Q: What does ML-HSE06 with spin–orbit coupling give for the AlGaAs (Al content 6.25%)/GaSb heterojunction, strained to GaSb (001) (remark: this method failed a lab check)?
A: The valence band offset Ev(first layer) − Ev(second layer) is -0.3 eV.

Q: What does an ML model of a dielectric-dependent hybrid with spin–orbit coupling give for the CaHf0.25Zr0.75O3/SrSnO3 heterojunction, strained to KTaO3 (001) (remark: this method failed a lab check)?
A: The valence band offset Ev(first layer) − Ev(second layer) is 0.3 eV.